Machine-learning estimates, not calculations

[ML-predicted r2SCAN+rVV10] marcasite-type NiSb2 (010) with a tetragonal Hf5Te4 (100) overlayer: ideal work of separation = 1.22 J/m^2
[ML-predicted r2SCAN+rVV10] R-3 MnTiO3(01-12) on Pnna BiTaO4(010): ideal work of separation = 1.2 J/m^2
[ML-predicted r2SCAN+rVV10] hexagonal WSe2 (0001) with a triclinic Ca2V2O7 (001) overlayer: ideal work of separation = 0.33 J/m^2
[ML-predicted r2SCAN+rVV10] Fm-3m NbN(100) on F-43m BP(110) (remark: this method failed a lab check: work of separation): ideal work of separation = 1.96 J/m^2
[ML-predicted r2SCAN+rVV10] hexagonal Ti2AlC (0001) with a tetragonal CoPt (101) overlayer: ideal work of separation = 5.19 J/m^2
[ML-predicted r2SCAN+rVV10] I4/mcm CuAl2(110) on I4/mcm Hf2Ge(101): ideal work of separation = 2.9 J/m^2
[ML-predicted r2SCAN+rVV10] hexagonal Re (10-10) with a hexagonal LaCu2 (0001) overlayer: ideal work of separation = 3.64 J/m^2
[ML-predicted r2SCAN+rVV10] scheelite ZrGeO4 (001) with an orthorhombic Ca2Sn (100) overlayer: ideal work of separation = 1.17 J/m^2
[ML-predicted r2SCAN+rVV10] face-centered cubic Pd (110) with a B2 PrCd (100) overlayer: ideal work of separation = 4.58 J/m^2
[ML-predicted r2SCAN+rVV10] orthorhombic SrZnO2 (001) with an orthorhombic LaInO3 (100) overlayer: ideal work of separation = 1.99 J/m^2
[ML-predicted r2SCAN+rVV10] Co(0001) on Ga2O3(0001) (corundum structure) (remark: this method failed a lab check: a work of adhesion's change between two substrates): ideal work of separation = 1.31 J/m^2
[ML-predicted r2SCAN+rVV10] bct In (110) with a CsCl-type TiTc (100) overlayer: ideal work of separation = 3.31 J/m^2
[ML-predicted r2SCAN+rVV10] rhombohedral double perovskite Ba2BiSbO6 (11-20) with a skutterudite IrAs3 (110) overlayer: ideal work of separation = 0.93 J/m^2
[ML-predicted r2SCAN+rVV10] tetragonal Mo5Si3 (100) with a tetragonal Mn2Au (001) overlayer: ideal work of separation = 4.33 J/m^2
[ML-predicted r2SCAN+rVV10] P-6m2 MoC(10-10) on F-43m BAs(110) (remark: this method failed a lab check: work of separation): ideal work of separation = 2.73 J/m^2
[ML-predicted r2SCAN+rVV10] Fm-3m Ag(110) on P63/mmc GaS(0001) (remark: this method failed a lab check: work of separation): ideal work of separation = 0.6 J/m^2